Properties predicted by machine learning (not calculations).

Calculations on trigonal SrSnYO6 (space group #163) with ML-HSE06 yield a predicted E_gap of 0.00 eV.

Calculations on CsAsP2O7 (space group C2) with ML-HSE06 yield a predicted E_gap of 6.13 eV.